Rough figures, taken from calculations and perturbed at random

Within approximate HSE06, the nearest-neighbour pair of Ti occupying one Hf site and an empty O lattice site in polar orthorhombic HfO2 is found to have a binding energy at E_F = the conduction band's bottom of -0.11 eV.
Phosphorus at a nitrogen site beside a Ca_Ga substitution in wurtzite GaN (P63mc) was studied in approximate HSE06 (remark: Ca_Ga–P_N can rearrange into a lower defect), where its binding energy for E_F pinned at the conduction band's bottom equals -0.61 eV.